crystal & symmetry & functional & r2SCAN gap without SOC [eV] \\
\hline
ordered Sr₀.₂₅Ca₀.₇₅Lu₂O₄ & Pmc2₁ & ML-r2SCAN & 4.13 \\
C₆H₃BrF₅N & P-1 & ML-r2SCAN & 3.99 \\
PbBi₆Sr₂S₁₂ & P-1 & ML-r2SCAN & 1.50 \\
Hg₃Te₂As₄ & P2₁/c & ML-r2SCAN & 0.49 \\
Pb₂Sb₃O₉Br & P-3 & ML-r2SCAN & 2.46 \\
LaSeF & P4/nmm & ML-r2SCAN & 1.56 \\
Cr₃Mg₂YS₈ & R-3m & ML-r2SCAN & 1.80 \\
C28H22Cl4N2Cd & P-1 & ML-r2SCAN & 2.34 \\
In₂CaTe₄ & R-3m & ML-r2SCAN & 0.43 \\
SnPb₂CaBr₈ & P2/m & ML-r2SCAN & 2.75 \\
Al₂Ba₅Si₃O₁₄ & C2/c & ML-r2SCAN & 5.02 \\
CuGaTe4Cl4 & P21/c & ML-r2SCAN & 1.03 \\
Te₁₀H₁₂BrClO₂ & P2₁ & ML-r2SCAN & 1.30 \\
Pd₂Zr₄SrK₆O₁₆ & Cm & ML-r2SCAN & 1.71 \\
Cd₃Sr₆C₂O₆F₁₀ & P-1 & ML-r2SCAN & 3.48 \\
MgY₂Se₄ & Pnma & ML-r2SCAN & 2.41 \\